Estimated by a model fitted to DFT

crystal & case & functional & result \\
\hline
wurtzite GaN & Li on Ga's site next to interstitial Co & ML-predicted HSE06 & binding energy associated with Li_Ga(-2) + Co_i(+2) → Li_Ga–Co_i(0) 3.13 eV \\
zinc-blende GaAs & complex of fluorine at an arsenic site and zinc on the gallium site & estimated HSE06 & neutral-state association energy 1.52 eV \\